WZrSeO8 in C2, no. 5
functional: ML-HSE06
predicted energy gap: 4.24 eV

BaZr0.75Hf0.25O3/PbSnO3 interface, coherently strained to (001)-oriented SrTiO3
functional: an ML model of a dielectric-dependent hybrid with spin–orbit coupling
remark: this method failed a lab check
E_v(BaZr0.75Hf0.25O3) - E_v(PbSnO3): -0.79 eV